ML estimates for real and hypothetical materials (not calculations).

Ba1 In2 Ir2(112) slab (space group P4/nmm, no. 129)
functional: ML-r2SCAN+rVV10
surface energy σ: 1.1 J/m²